Estimated by a model fitted to DFT

tetragonal AgYTe₂(001) deposited on tetragonal Rb₂CaH₄(001) by ML-estimated r2SCAN+rVV10 => work of separation 0.26 J m-2
cubic LuRh₂(110) deposited on orthorhombic Sc₂S₃(001) by ML-estimated r2SCAN+rVV10 (remark: this method failed a lab check: work of separation) => work of separation 1.98 J m-2
tetragonal KAlF₄(001) deposited on orthorhombic SiS₂(110) by ML-estimated r2SCAN+rVV10 => work of separation 0.11 J m-2
tetragonal CuAl₂(110) deposited on CsCl-type ThTe(111) by ML-estimated r2SCAN+rVV10 => work of separation 2.31 J m-2
CoAl(110)/NiSi₂(110) by ML-estimated r2SCAN+rVV10 (remark: this method has passed no lab check, and failed one on pairs that react) => work of separation 3.55 J m-2
orthorhombic Ru₅Si₃(110) deposited on cubic LaRu₂(100) by ML-estimated r2SCAN+rVV10 => work of separation 3.88 J m-2
L12 CuAu₃(110) deposited on orthorhombic Ag₃PS₄(100) by ML-estimated r2SCAN+rVV10 (remark: this method failed a lab check: work of separation) => work of separation 1.23 J m-2
Im-3m Ir3Ge7(100) on Pnnm PtGe2(110) by ML-estimated r2SCAN+rVV10 => work of separation 1.97 J m-2
tetragonal W₂B(001) deposited on tetragonal Bi₂OS₂(001) by ML-estimated r2SCAN+rVV10 (remark: this method failed a lab check: work of separation) => work of separation 2.97 J m-2
orthorhombic Cu₂SnTe₃(010) deposited on bcc Cs(100) by ML-estimated r2SCAN+rVV10 => work of separation 1.41 J m-2
tetragonal Ba₂SnO₄(001) deposited on delafossite CuCrO₂(1-102) by ML-estimated r2SCAN+rVV10 => work of separation 0.93 J m-2
P6/mmm ZrB2(11-20) on R-3m Y2C(10-14) by ML-estimated r2SCAN+rVV10 => work of separation 2.87 J m-2